crystal & space group & method & remark & result \\
\hline
tetragonal ScZrSb & I4/mmm, No. 139 & ML-DFT (PBEsol) & - & bulk modulus B 94 GPa \\
film of Ni(001) on CoSi(001) & - & ML-r2SCAN+rVV10 & this method failed a lab check & work of separation 4.30 J/m² \\
TiSb$_2$/O-terminated diamond(100) interface & - & ML-DFT (r2SCAN) & - & interface energy per unit area -3.66 J/m² \\
monoclinic CsRbMn$_2$Cl$_6$ & P2$_1$, No. 4 & ML-r2SCAN+U+rVV10 & - & predicted E$_{gap}$ 4.49 eV \\
monoclinic Ca$_3$ZrCr$_2$Ti$_2$O$_{12}$ & Pm, No. 6 & ML-r2SCAN+U & - & rigidity modulus 112 GPa \\
MoP(10$\bar{1}$0)/perovskite CaSnO$_3$(010) Schottky contact & - & ML-r2SCAN+rVV10 with HSE06 band edges & this method failed a lab check & Schottky barrier Φ$_n$ 0.98 eV \\
Cd3Au on amorphous Al2O3 & - & ML-DFT (r2SCAN) & a learned potential made the glass & work per unit area to separate the interface without relaxation 0.58 J/m² \\
tetragonal Ta$_6$Fe$_3$Ni$_2$Sn$_4$As$_2$Ru & I$\bar{4}$, No. 82 & ML-DFT (r2SCAN) & - & bulk modulus B 183 GPa \\